Rough figures, taken from calculations and perturbed at random.

For the segregation energy (from the interior of GaN) of O in place of N at the interface of In0.25Ga0.75N on GaN(0001) (2.85×10¹⁴ per cm²), approximate r²SCAN yields about -0.52 eV.
Approximate HSE | C replacing Ge or Si at the interface between Ge and the Si(001) substrate (1.69×10¹⁴ atoms/cm²) | segregation energy (from the interior of Ge) | about -0.35 eV
When C replacing Ge or Si at the interface between Ge and the Si(001) substrate (1.69×10¹⁴ atoms/cm²) is treated with approximate HSE, the segregation energy (from the interior of Ge) is about -0.4 eV.
With the approximate HSE functional, the segregation energy (from the interior of In0.5Al0.5As) for Se in place of As or P at the interface of In0.5Al0.5As on InP(001) (1.43×10¹⁴ per cm²) works out to about -0.2 eV.
What does approximate r²SCAN give for the segregation energy (from the interior of GaAs) of Sn in place of Ga or In at the interface of In0.5Ga0.5P on GaAs(001) (1.56×10¹⁴ per cm²)? -0.03 eV.
